ML estimates for known or invented materials.

Rh2Sb4Y3 (C2/m) / ML-r²SCAN / imaginary part of the interband dielectric function at 2 eV 16.6
CaGaPd2Pt5Rh2 (P1) / ML-r²SCAN / imaginary part of the interband dielectric function at 2 eV 23.6
Ta3Sc7 (C2/m) / ML-r²SCAN / imaginary part of the interband dielectric function at 2 eV 20.0
Mg2Ni9Sc (P4/mmm) / ML-r²SCAN / imaginary part of the interband dielectric function at 2 eV 22.2
Ca3MgZr5 (P6_3/mcm) / ML-r²SCAN / imaginary part of the interband dielectric function at 2 eV 18.9
AgBaMgPt (R3m) / ML-r²SCAN / imaginary part of the interband dielectric function at 2 eV 10.1
Al4BaCo4Ni2 (Pmma) / ML-r²SCAN / imaginary part of the interband dielectric function at 2 eV 16.8
Ag2Sn3Sr2 (I4/m) / ML-r²SCAN / imaginary part of the interband dielectric function at 2 eV 17.8
In3Pd2SnSr2 (R3m) / ML-r²SCAN / imaginary part of the interband dielectric function at 2 eV 12.6
Al5CaTi4 (P4/mmm) / ML-r²SCAN / imaginary part of the interband dielectric function at 2 eV 19.4
Lu4Nb3V2SnB12 (P2/m) / ML-r²SCAN / imaginary part of the interband dielectric function at 2 eV 19.4
Ga2PdY8 (C2/m) / ML-r²SCAN / imaginary part of the interband dielectric function at 2 eV 17.3
CuSc2Zn (P4/mmm) / ML-r²SCAN / imaginary part of the interband dielectric function at 2 eV 10.9
Hf9Si12Ti11 (P-62m) / ML-r²SCAN / imaginary part of the interband dielectric function at 2 eV 22.6
Mn3IrSe8 (R-3m) / ML-r2SCAN+rVV10 / imaginary part of the interband dielectric function at 2 eV 11.8
HfMg14Y (Amm2) / ML-r²SCAN / imaginary part of the interband dielectric function at 2 eV 17.1
Y2ErCu9As4S4 (P4/mmm) / ML-r²SCAN / imaginary part of the interband dielectric function at 2 eV 11.5
Ir2SbSi (Fm-3m) / ML-r²SCAN / imaginary part of the interband dielectric function at 2 eV 17.6
Er2GaSi2 (Immm) / ML-r²SCAN / imaginary part of the interband dielectric function at 2 eV 21.8
Ca3Cu2La (P4/mmm) / ML-r²SCAN / imaginary part of the interband dielectric function at 2 eV 9.3
Ir6LaRh (Pmn2_1) / ML-r²SCAN / imaginary part of the interband dielectric function at 2 eV 31.3
As4BiSr2Zn2 (Cm) / ML-r2SCAN+rVV10 / imaginary part of the interband dielectric function at 2 eV 6.62
NiPu (Pnma) / ML-r²SCAN / imaginary part of the interband dielectric function at 2 eV 25.7
Cu3La4O4Se4 (I-42m) / ML-r²SCAN / imaginary part of the interband dielectric function at 2 eV 0.644